A fitted model's guesses for real and hypothetical materials (not simulated directly):

Mg2MnSi (No. 225) / ML-DFT-r2SCAN / largest atomic magnetic moment: 3.9 Bohr magnetons
In31OsSe16Ge32 (No. 8) / ML-r²SCAN+rVV10 / largest atomic magnetic moment: 0.5 Bohr magnetons